TiNb3B8 [P6/mmm] by ML-DFT (r2SCAN) → energy width ΔE of the hyperbolic window 0.00 eV